These calculated values have been blurred a little, so none is exact

## AlN (P63mc), migration of interstitial hafnium, wurtzite, charge +4
approximate r2SCAN results
remark: In r2SCAN a form with the displaced host atom further from the guest, or the host further rearranged, lies up to 0.6 eV below the lowest compact form
hopping barrier for long-range diffusion (within the (0 0 1) plane): 1.68 eV

## α-Al2O3, Si substituting for Al beside substitutional Ca on the Al sublattice
approximate HSE06 results
pair binding energy for a Fermi level at the valence band's top: -0.43 eV

## wurtzite GaN, substitutional Ca on the Ga sublattice beside a Be_Ga substitution
approximate HSE06 results
0/-1 thermodynamic level (from VBM): 1.08 eV

## SiC, interstitial Fe atom [+2], 3C
approximate r2SCAN results
remark: At the highest saddle the closed shell isn't the lowest electronic state; If the spin changes on the way, to 4 unpaired electrons, the barrier in r2SCAN could be as low as 2.76 eV; If the spin changes on the way, to 4 unpaired electrons, the barrier in HSE06 could be as low as 2.55 eV; If the spin changes on the way, to 2 unpaired electrons, the barrier in r2SCAN in the smaller cell could be as low as 2.86 eV
migration enthalpy (in all three dimensions): 3.51 eV

## Ga2O3, S_O-V_O pair with charge 0, β-phase
approximate r2SCAN results
migration enthalpy (along [0 1 0]): 2.89 eV

## germanium, interstitial Ta in charge state +2, unpaired electrons: 3
approximate HSE06 results
migration barrier (in all three dimensions): 1.56 eV

## o-HfO2 (Pca21), N_O-N_O pair
approximate HSE06 results
neutral-state association energy: 1.62 eV

## zinc-blende CdTe, P on the Te site paired with a Te vacancy in charge state +1
approximate HSE06 results
hopping barrier for long-range diffusion (in all three dimensions): 1.36 eV